{"formula": "monoclinic Cu2Rh7Y3", "sg": "C2, monoclinic", "xc": "ML-r²SCAN", "interband ε2 (0.5 eV)": 97}